# ML estimates for real and hypothetical materials (not simulated directly)

With ML-r²SCAN+rVV10, we obtain for melt-quenched amorphous Al₀.₅₁Si₀.₄₂La₀.₀₇O₁.₀₈N₀.₄₂ (remark: a learned potential made the glass) an E of 141 GPa.

Calculations on melt-quenched amorphous Ge₅Sb₂₆Te₂₄S₄₅ (at.%) with ML-r²SCAN+rVV10 (remark: a learned potential made the glass) yield an E of 19.8 GPa.